Output of a DFT surrogate for possibly hypothetical materials

Task: estimate the ML-r2SCAN result for cadmium difluoride [Pa-3, no. 205] (at 300 K).
Answer: phononic part of the thermal conductivity 2.99 W m⁻¹ K⁻¹

Q: What does ML-r2SCAN give for La4Zn11Cu6Ge2Ir [Immm]?
A: The square root of the mean-square Fermi velocity is 3.82 ×10⁵ m/s.